Approximate values from a learned model for real and hypothetical materials (not calculations)

Ga2S3 (I4_1md), 300 K
functional: ML-r2SCAN+rVV10
phonon thermal conductivity of the isotopically pure crystal: 5.0 W/(m·K)